| Compound | Theory | Remark | Formation energy E_f [eV atom⁻¹] |
|---|---|---|---|
| amorphous Ge35Sb8Se16S41 (at.%) | ML-r2SCAN+D3 | a learned potential made the glass | -0.20 |
| amorphous Si8As29Sb20Te31S12 (at.%) | ML-r2SCAN+D3 | a learned potential made the glass | -0.01 |
| amorphous Ge18As22Te60 (at.%) | ML-r2SCAN+D3 | a learned potential made the glass | 0.09 |
| amorphous Sb47Y28Al25 oxide | ML-r²SCAN | a learned potential made the glass | -2.62 |